Surrogate-model predictions

| Formula | Symmetry | Case | Method | Remark | Result |
|---|---|---|---|---|---|
| alpha-Al₂O₃ | - | iron-silicon pair (Fe_Al–Si_Al) | surrogate DFT-HSE06 | shallow levels aren't counted | double acceptor level (2-/-) below E_c 0.96 eV |
| cubic BAs | F-43m | silicon interstitial migration, zinc-blende, neutral | ML-DFT-HSE06 | - | migration barrier 1.31 eV |
| zinc-blende Si₀.₅Ge₀.₅ | F-43m | aluminum-arsenic pair (Al_Si–As_Ge), an ordered alloy | ML-DFT-HSE06 | - | association energy for E_F at midgap (energy released on pairing) 0.66 eV |
| InP | - | boron-potassium pair (B_In–K_In) | estimated DFT-HSE06 | - | association energy for B_In (q = 0) + K_In (q = -2) -> (B_In–K_In) (q = -2) (energy released on pairing) 0.45 eV |
| GaAs | - | gallium-vacancy-assisted migration of gallium-site rhenium, -2 charge state | estimated DFT-HSE06 | - | migration barrier 2.3 eV |
| monoclinic ZnGaInO₄ | P2/m | nitrogen-chromium pair (N_O–Crᵢ), an ordered alloy | ML-DFT-HSE06 | shallow levels aren't counted | triple donor level (2+/3+) below E_c 1.96 eV |
| beta-Si3N4 | P63/m | Se on N's site next to Sn on Si's site | ML-predicted DFT-HSE06 | shallow levels aren't counted | transition level (3-/-) above E_v 5.62 eV |
| ZnO | - | hydrogen-potassium pair (Hᵢ–Kᵢ) | ML-DFT-HSE06 | - | association energy for Hᵢ (q = +1) + Kᵢ (q = +1) -> (Hᵢ–Kᵢ) (q = +2) (energy released on pairing) -0.33 eV |
| SnO2 | P42/mnm | Fe migration by the interstitial mechanism, rutile, charge +1 | surrogate DFT-r2SCAN | - | migration barrier 0.36 eV |
| cubic ZnS | - | cadmium-copper pair (Cd_Zn–Cu_Zn) | surrogate DFT-HSE06 | shallow levels aren't counted | acceptor ionization energy (-/0) 0.9 eV |
| zinc-blende ZnSe | F-43m | B on Zn's site next to Cl on Se's site | ML-DFT-HSE06 | shallow levels aren't counted | transition level (0/2+) above E_v 1.78 eV |
| cubic Y₂O₃ | Ia-3 | oxygen-vacancy-assisted migration of oxygen-site iodine, bixbyite, +1 charge state | estimated DFT-r2SCAN | - | migration barrier 2.88 eV |
| Si | - | rhenium-cobalt pair (Re_Si–Coᵢ) | ML-predicted DFT-HSE06 | - | association energy for Re_Si (q = +1) + Coᵢ (q = +1) -> (Re_Si–Coᵢ) (q = +2) (energy released on pairing) -0.04 eV |
| hexagonal GeO₂ | - | beryllium-nitrogen pair (Be_Ge–Nᵢ) | surrogate DFT-HSE06 | shallow levels aren't counted | triple acceptor level (3-/2-) above E_v 5.35 eV |
| 4H-SiC | P6₃mc | cobalt-oxygen pair (Coᵢ–Oᵢ) | surrogate DFT-HSE06 | - | association energy for E_F at the VBM (energy released on pairing) 0.71 eV |
| monoclinic ZrO₂ | P2₁/c | germanium-rhenium pair (Ge_Zr–Re_Zr) | ML-predicted DFT-HSE06 | shallow levels aren't counted | double acceptor level (2-/-) above E_v 4.11 eV |